# Approximate values from a learned model (not simulated directly)

ML-HSE run on Na₂MgF₄ (I4/mmm, No. 139) finished: estimated electronic band gap Eg with SOC included = 8.44 eV